MnKF5 (space group P1)
functional: ML-r2SCAN+U
CBM effective mass: 6.8 m0

Cd0.25Mg0.75S0.9375Se0.0625/Si on GaAs(001)
functional: ML-HSE06 with spin–orbit coupling
remark: this method failed a lab check
band offset CBM(Si) − CBM(Cd0.25Mg0.75S0.9375Se0.0625): -0.56 eV

amorphous zirconium yttrium aluminum oxynitride (Zr0.68Y0.16Al0.16O1.455N0.257)
functional: ML-r2SCAN
remark: a learned potential made the glass
static relative permittivity: 22.2

TlSrCrBr6 (space group P312, No. 149)
functional: ML-r2SCAN+U+rVV10
CBM effective mass: 5.6 m0

Gd2GeO5 (space group Pnma), Gd on O's site
functional: ML-r2SCAN with HSE06 band edges
remark: further charges may be stable
acceptor ionization energy (0/−): 4.24 eV

a-GeTeOx (Ge:Te = 96:4)
functional: ML-r2SCAN+rVV10
remark: a learned potential made the glass
Young's modulus (Y): 42.8 GPa

Rb2Li2SeS (space group P4mm), at 300 K
functional: ML-r2SCAN+rVV10
lattice thermal conductivity κ_pure of isotopically pure material: 2.12 W/mK

InAs0.9375Sb0.0625/In0.25Ga0.75As on a (001) AlP0.4375Sb0.5625 substrate
functional: ML-HSE06 with spin–orbit coupling
remark: this method failed a lab check
band offset CBM(In0.25Ga0.75As) − CBM(InAs0.9375Sb0.0625): 0.24 eV

amorphous silicon lanthanum zinc oxynitride (Si0.46La0.29Zn0.25O1.187N0.278)
functional: ML-r2SCAN
remark: a learned potential made the glass
static relative permittivity: 13.6

Al2Sn4Se7 (space group C2/m, No. 12)
functional: ML-HSE06
predicted band-gap energy: 0.92 eV

La3TiO7 (space group Cmcm, No. 63)
functional: ML-r2SCAN+U
formation enthalpy: -3.43 eV atom⁻¹

HgZnS2 (space group P3m1), (11-20) surface, from the bulk band edges
functional: ML-r2SCAN+rVV10
valence band maximum below the vacuum level: 5.79 eV